Estimates for ideal, clean interfaces

- TiSi$_2$(010) (Cmcm)/RbAlF$_4$(111) (P4/mbm) interface: ML-estimated r2SCAN+rVV10 (remark: this method failed a lab check: work of separation) work of separation 0.99 J/m²
- SrNbO$_3$(100) (Pnma)/LaCuOS(102) (P4/nmm) interface: ML-estimated r2SCAN+rVV10 (remark: this method failed a lab check: work of separation) work of separation 1.47 J/m²
- CuAlS$_2$(101) (I-42d)/CaNb$_2$O$_6$(100) (Pbcn) interface: ML-estimated r2SCAN+rVV10 work of separation 0.46 J/m²
- Bi(0001) (R-3m)/CdF$_2$(110) (Fm-3m) interface: ML-estimated r2SCAN+rVV10 (remark: this method failed a lab check: work of separation) work of separation 0.5 J/m²
- Bi$_2$TeO$_6$(010) (Cmce)/AlP(100) (F-43m) interface: ML-estimated r2SCAN+rVV10 work of separation 2.9 J/m²
- Cu$_2$ZnSiS$_4$(010) (Pmn2$_1$)/SrMg$_2$N$_2$(0001) (P-3m1) interface: ML-estimated r2SCAN+rVV10 work of separation 1.03 J/m²
- I4/mmm MoSi2(001) on P-4m2 HgCdTe2(112) [zincblende (110)]: ML-estimated r2SCAN+rVV10 (remark: this method failed a lab check: work of separation) work of separation 0.99 J/m²
- Nb$_3$Al$_2$C(100) (P4$_1$32)/TaON(100) (P2$_1$/c) interface: ML-estimated r2SCAN+rVV10 (remark: this method failed a lab check: work of separation) work of separation 2.53 J/m²
- YbIn(110) (Pm-3m)/CaSc$_2$O$_4$(001) (Pnma) interface: ML-estimated r2SCAN+rVV10 (remark: this method failed a lab check: work of separation) work of separation 1.38 J/m²
- TmTl(111) (Pm-3m)/MgTiO$_3$(0001) (R-3) interface: ML-estimated r2SCAN+rVV10 (remark: this method failed a lab check: work of separation) work of separation 2.19 J/m²
- KMgH$_3$(110) (Pm-3m)/Sr$_3$Ti$_2$O$_7$(001) (I4/mmm) interface: ML-estimated r2SCAN+rVV10 work of separation 0.45 J/m²
- Pm-3m MgAu(100) on P42/mmc PtS(101): ML-estimated r2SCAN+rVV10 (remark: this method failed a lab check: work of separation) work of separation 2.48 J/m²
- CsF(110) (Fm-3m)/CoCr$_2$O$_4$(110) (Fd-3m) interface: ML-estimated r2SCAN+rVV10 work of separation 0.89 J/m²
- P-3m1 Co2AlSi2(01-11) on Pm-3m SrTl(110): ML-estimated r2SCAN+rVV10 work of separation 1.88 J/m²
- R-3m Ba2NF(10-14) on P-4m2 AlGaAs2(001) [zincblende (100)]: ML-estimated r2SCAN+rVV10 work of separation 1.38 J/m²
- ThSe(100) (Fm-3m)/LiBr(100) (Fm-3m) interface: ML-estimated r2SCAN+rVV10 (remark: this method failed a lab check: work of separation) work of separation 0.46 J/m²
- ZnO(11-20) (P6$_3$mc)/CaPdF$_6$(01-12) (R-3) interface: ML-estimated r2SCAN+rVV10 work of separation 1.01 J/m²
- TiH$_2$(101) (I4/mmm)/TaN(100) (Fm-3m) interface: ML-estimated r2SCAN+rVV10 work of separation 1.76 J/m²
- TiAl(101) in contact with ZnO(11−20): ML-estimated r2SCAN+rVV10 (remark: this method failed a lab check: a work of adhesion's change between two substrates) work of separation 2.64 J/m²
- Lu$_2$SiO$_5$(20-1) (C2/c)/Y$_2$GeO$_5$(20-1) (C2/c) interface: ML-estimated r2SCAN+rVV10 work of separation 3.02 J/m²
- Li(100) (Im-3m)/ScSi(111) (Cmcm) interface: ML-estimated r2SCAN+rVV10 work of separation 1.39 J/m²
- ZrB$_{12}$(110) (Fm-3m)/GeTe(11-20) (R3m) interface: ML-estimated r2SCAN+rVV10 (remark: this method failed a lab check: work of separation) work of separation 1.58 J/m²
- Cr(100) (Im-3m)/CuBSe$_2$(110) (I-42d) interface: ML-estimated r2SCAN+rVV10 (remark: this method failed a lab check: work of separation) work of separation 2.54 J/m²
- Pm-3m ZrRh3(100) on Pbam Ru5Si3(010): ML-estimated r2SCAN+rVV10 work of separation 4.5 J/m²
- Os(0001) in contact with OsO$_2$(101): ML-estimated r2SCAN+rVV10 (remark: this method has passed no lab check, and failed one on pairs that react) work of separation 3.18 J/m²
- Cs$_2$P$_3$(001) (Fmmm)/MgWO$_4$(010) (P2/c) interface: ML-estimated r2SCAN+rVV10 work of separation 0.25 J/m²
- Cd(0001) on BiOCl(001) (matlockite structure): ML-estimated r2SCAN+rVV10 (remark: this method failed a lab check: a work of adhesion's change between two substrates) work of separation 0.36 J/m²
- Ti$_2$GaN(10-11) (P6$_3$/mmc)/Ti$_2$GaC(0001) (P6$_3$/mmc) interface: ML-estimated r2SCAN+rVV10 work of separation 4.06 J/m²
- Pm-3m YZn(100) on Pm-3n W(100): ML-estimated r2SCAN+rVV10 work of separation 4.26 J/m²
- Fd-3m NdMg2(111) on Pm-3m ScRh3(111): ML-estimated r2SCAN+rVV10 work of separation 3.13 J/m²
- CoGa(110) (Pm-3m)/IrGe(001) (Pnma) interface: ML-estimated r2SCAN+rVV10 work of separation 2.51 J/m²
- CoGa(110) (Pm-3m)/TiAl(110) (P4/mmm) interface: ML-estimated r2SCAN+rVV10 work of separation 3.29 J/m²